Within ML-r²SCAN, Zn8CdAs6O24 (space group P422) is found to have a compression modulus of 138 GPa.